These calculated values have been blurred a little, so none is exact

According to approximate HSE06, the Sr_La-Hᵢ associate in rhombohedral LaAlO₃ has a pair binding energy (energy released on pairing) for (Sr_La-Hᵢ)[+] from Sr_La[0] + Hᵢ[+] of -0.23 eV.
According to approximate HSE06, the Bi_Si-Bi_Si associate in diamond cubic Si (Fd3̄m, no. 227) has a pair binding energy (energy released on pairing) for (Bi_Si-Bi_Si)[0] from Bi_Si[0] + Bi_Si[0] of -0.38 eV.
According to approximate HSE06, C on N's site next to a vacancy of N in beta-Si3N4 (P63/m) has a pair binding energy (energy released on pairing) for (C_N-Vac_N)[2-] from C_N[-] + Vac_N[-] of 0.02 eV.
According to approximate HSE06, Si on B's site next to a vacancy of B in h-BN (P63/mmc) (remark: Si_B–v_B(+1) has rearranged away from the named sites) has a (+/0) defect level above the top of the valence band of 1.64 eV.
At the approximate HSE06 level, the Zn_Cu-Zn_Cu associate in cuprite (Cu₂O) shows a pair binding energy (energy released on pairing) for (Zn_Cu-Zn_Cu)[0] from Zn_Cu[0] + Zn_Cu[0] of 0.75 eV.
At the approximate HSE06 level, S on O's site next to Sn on Zn's site in wurtzite ZnO (P63mc) shows a pair binding energy (energy released on pairing) for neutral defects of -0.17 eV.
According to approximate HSE06, the Zn_Ga-Zr_Ga associate in beta-Ga₂O₃ (C2/m, no. 12) has a pair binding energy (energy released on pairing) for Fermi level at the host's own trapped hole's level of -0.02 eV.
According to approximate HSE06, the N_O-Fᵢ associate in baddeleyite (ZrO₂) (remark: N_O–F_i(+3) can rearrange into a lower defect; the host may rearrange around N_O–F_i(+3); N_O–F_i(0) can rearrange into a lower defect; N_O–F_i can rearrange into a lower defect) has a (3+/0) defect level above the top of the valence band of 2 eV.
At the approximate HSE06 level, B on Mg's site next to B on Mg's site in MgO (Fm-3m) (remark: some electrons of B_Mg(-2) may be the host's own) shows a pair binding energy (energy released on pairing) for n-type limit, EF = Ec of 4.15 eV.
At the approximate HSE06 level, Cl on C's site next to P on C's site in 4H-SiC (P63mc) shows a (2+/+) defect level above the top of the valence band of 2.3 eV.
At the approximate HSE06 level, the W_Hf-Y_Hf associate in HfZrO₄ (Pc, no. 7) (chemically ordered alloy) shows a (-/2-) defect level above the top of the valence band of 4.85 eV.
According to approximate HSE06, migration of the antimony interstitial in bixbyite Sc₂O₃ (q = +1) has a migration barrier in all three dimensions of 2.2 eV.